Machine-learning estimates, not calculations

Fm-3m HfN(100) on P4/mbm KAlF4(001) by estimated r2SCAN+rVV10 (remark: this method failed a lab check: work of separation) -> work of separation 0.23 J/m²
Pbcn Mo2C(101) on R-3m MoB2(10-11) by estimated r2SCAN+rVV10 -> work of separation 5.25 J/m²
film of Ti₃AlN(100) [Pm3̄m] on Ag₃PO₄(100) [P4̄3n] by estimated r2SCAN+rVV10 (remark: this method failed a lab check: work of separation) -> work of separation 3.1 J/m²
TiN(001) on TaSi2(11−21) (C40 structure) by estimated r2SCAN+rVV10 (remark: this method has passed no lab check, and failed one on pairs that react) -> work of separation 2.38 J/m²
film of Pt(100) [Fm3̄m] on HgCdTe₂(001) [P4̄m2] [zincblende (100)] by estimated r2SCAN+rVV10 (remark: this method failed a lab check: work of separation) -> work of separation 2.1 J/m²
Pm-3m CoGa(110) on Im-3m K(110) by estimated r2SCAN+rVV10 -> work of separation 1.13 J/m²
interface between CuPd(110) and SrF₂(111) by estimated r2SCAN+rVV10 (remark: this method failed a lab check: a work of adhesion's change between two substrates) -> work of separation 0.58 J/m²
P3121 IrGe4(10-10) on Pmn21 AgCu2PS4(010) by estimated r2SCAN+rVV10 (remark: this method failed a lab check: work of separation) -> work of separation 1.01 J/m²
P42/nmc HfO2(100) on R-3m RbLaO2(10-14) by estimated r2SCAN+rVV10 -> work of separation 1.89 J/m²
Pnma MoGe2(101) on P63/mmc Ti2GaN(0001) by estimated r2SCAN+rVV10 -> work of separation 4.13 J/m²
film of MoGe₂(001) [Pnma] on Co₂MnSi(110) [Fm3̄m] by estimated r2SCAN+rVV10 -> work of separation 3.38 J/m²
film of CdO(100) [Fm3̄m] on K₂S₃(010) [Cmc2₁] by estimated r2SCAN+rVV10 -> work of separation 0.58 J/m²
film of NbFeSb(110) [F4̄3m] on InAs(110) [F4̄3m] by estimated r2SCAN+rVV10 -> work of separation 2.27 J/m²
film of CoGe₂(111) [Cmce] on Hf₂S(0001) [P6₃/mmc] by estimated r2SCAN+rVV10 -> work of separation 3.77 J/m²
Fd-3m LuIr2(100) on Im-3m W(100) by estimated r2SCAN+rVV10 -> work of separation 5.75 J/m²
film of Cu(110) [Fm3̄m] on TiAl₃(112) [I4/mmm] by estimated r2SCAN+rVV10 -> work of separation 3.31 J/m²
film of MnTe(0001) [P6₃/mmc] on BaZnOS(011) [Cmcm] by estimated r2SCAN+rVV10 -> work of separation 0.66 J/m²
I4/mcm Pt3Ge(101) on P63/mmc Re(10-11) by estimated r2SCAN+rVV10 -> work of separation 5.13 J/m²
R-3m KLuS2(10-11) on P-3m1 CaMg2N2(0001) by estimated r2SCAN+rVV10 -> work of separation 0.38 J/m²
I4/mmm Gd2BiO2(001) on I4/mmm Ba2SnO4(001) by estimated r2SCAN+rVV10 (remark: this method failed a lab check: work of separation) -> work of separation 1.44 J/m²
film of RuO₂(110) [P4₂/mnm] on ZrO₂(111) [Fm3̄m] by estimated r2SCAN+rVV10 (remark: this method failed a lab check: work of separation) -> work of separation 1.34 J/m²
film of Ge₂Sb₂Te₅(0001) [P3̄m1] on Bi₂O₂Se(103) [I4/mmm] by estimated r2SCAN+rVV10 -> work of separation 0.37 J/m²
film of LaNi₂(110) [Fd3̄m] on Au(111) [Fm3̄m] by estimated r2SCAN+rVV10 -> work of separation 2.94 J/m²
film of RbCl(100) [Fm3̄m] on Sr₃SiO(010) [Pnma] by estimated r2SCAN+rVV10 -> work of separation 0.43 J/m²